| compound | space group | system | theory | IP [eV] |
|---|---|---|---|---|
| VCl3O4F4 | P2_1/c | (001) surface, from the bulk band edges | ML-r²SCAN+U | 8.01 |
| LiAlTeSe | Cc | (010) surface, from the bulk band edges | ML-HSE | 6.37 |